Estimates for ideal, clean interfaces

I4/mcm Hf2Ge (112) grown on Pnma GdGaO3 (110) by surrogate r2SCAN+rVV10 (remark: this method failed a lab check: work of separation) -> work of separation W_sep 2.7 J/m2
P-31m Li2ZrF6 (10-10) grown on P3121 AlAsO4 (10-12) by surrogate r2SCAN+rVV10 -> work of separation W_sep 0.6 J/m2
NiAl (110)/HfN (110) interface by surrogate r2SCAN+rVV10 (remark: this method has passed no lab check, and failed one on pairs that react) -> work of separation W_sep 3 J/m2
I4/mmm TiH2 (101) grown on Fm-3m Au (110) by surrogate r2SCAN+rVV10 -> work of separation W_sep 2.1 J/m2
Fm-3m Ir (111) grown on P63/mmc CaIn2P2 (0001) by surrogate r2SCAN+rVV10 (remark: this method failed a lab check: work of separation) -> work of separation W_sep 2.9 J/m2
F-43m TbNiSb(110) on F-43m AlSb(110) by surrogate r2SCAN+rVV10 -> work of separation W_sep 1.7 J/m2
Pm-3m CuAu3 (100) grown on Im-3m Nb (111) by surrogate r2SCAN+rVV10 -> work of separation W_sep 4 J/m2
R-3m HgIn (10-14) grown on Pnma SrH2 (001) by surrogate r2SCAN+rVV10 (remark: this method failed a lab check: work of separation) -> work of separation W_sep 0.8 J/m2
P63/mmc WS2(0001) on Fm-3m CdF2(111) by surrogate r2SCAN+rVV10 -> work of separation W_sep 0.3 J/m2
Fm-3m LaMg3(110) on F-43m InSb(110) by surrogate r2SCAN+rVV10 (remark: this method failed a lab check: work of separation) -> work of separation W_sep 1.4 J/m2
P-31m Ta2N(0001) on P63/mmc Hf3Al3C5(0001) by surrogate r2SCAN+rVV10 -> work of separation W_sep 3.9 J/m2
Pm-3m VTc (110) grown on Im-3m Na (100) by surrogate r2SCAN+rVV10 -> work of separation W_sep 1.3 J/m2
Imma Zn2SnO4(001) [spinel (100)] on P-4m2 InGaAs2(100) [zincblende (110)] by surrogate r2SCAN+rVV10 -> work of separation W_sep 1.2 J/m2
CuZn (110)/CaWO4 (112) interface by surrogate r2SCAN+rVV10 (remark: this method failed a lab check: a work of adhesion's change between two substrates) -> work of separation W_sep 0.5 J/m2
Pm-3m YZn (100) grown on Cmcm Pd3Te2 (010) by surrogate r2SCAN+rVV10 -> work of separation W_sep 3.4 J/m2
Fd-3m LuIr2 (100) grown on I4/mcm Hf2Si (101) by surrogate r2SCAN+rVV10 -> work of separation W_sep 4.4 J/m2
P6/mmm YbSi2 (11-21) grown on I4/mmm Bi2O2Se (101) by surrogate r2SCAN+rVV10 (remark: this method failed a lab check: work of separation) -> work of separation W_sep 1.3 J/m2
P63/mmc Ti3AlC2 (0001) grown on Fm-3m Co2MnGe (111) by surrogate r2SCAN+rVV10 -> work of separation W_sep 5 J/m2
Rh (111)/YTaO4 (−111) interface by surrogate r2SCAN+rVV10 (remark: this method failed a lab check: a work of adhesion's change between two substrates) -> work of separation W_sep 1.2 J/m2
P42/mnm Ti2N (111) grown on P-6m2 MoC (10-10) by surrogate r2SCAN+rVV10 -> work of separation W_sep 5.3 J/m2
I4/mcm Zr2Ni (110) grown on Cmcm Zr3AlN (010) by surrogate r2SCAN+rVV10 -> work of separation W_sep 3.7 J/m2
Ru(0001) on Al-ended Ti3AlC2(0001) (312 MAX structure) by surrogate r2SCAN+rVV10 (remark: this method has passed no lab check, and failed one on pairs that react) -> work of separation W_sep 4.5 J/m2
Pbca HfO2 (001) grown on I4/mmm Ca4As2O (001) by surrogate r2SCAN+rVV10 -> work of separation W_sep 1.2 J/m2
I4/mmm HfH2 (101) grown on P42/nmc ZrO2 (001) by surrogate r2SCAN+rVV10 (remark: this method failed a lab check: work of separation) -> work of separation W_sep 1.7 J/m2